Formula; Symmetry; Case; Method; Result
nickel orthotellurate; P21/c; (11-3) surface; an ML model of the study of adsorption in HSE06+D4 (starting from r2SCAN's structures); E_ads of HCOO (HSE06+D4) -1.2 eV
CsK2NaIn4O8; R-3m; (10-116) surface; ML-RPBE; CO adsorption energy (RPBE) -0.7 eV